Machine-learned estimates follow: all values approximate what the named method would give, and none is a calculation or measurement. Some random noise has been added.

In the ML-predicted r2SCAN description of a film of Au(111) on YVO4(100) (zircon structure) with N impurities at 3.4e14 cm⁻² at the interface (remark: not checked against measurements), the relaxed work of adhesion is about 0.1 J/m2.
ML-predicted HSE06 | an extra F atom between lattice sites bound to the As2V cluster in silicon (remark: all defects neutral) | interstitial trapping energy | about 3.1 eV
At the ML-predicted r2SCAN level, the segregation energy for substitutional Se at the interface of Ge(111) with an overlayer of Al (fcc) (remark: an idealized interface) is -2.6 eV.
For Si occupying one Mo site paired with a single Pd adatom at nearest-neighbour distance in monolayer MoTe2, ML-predicted HSE06 gives the neutral binding energy (referenced to the two isolated neutral defects, positive if pairing is favoured) as 2.7 eV.
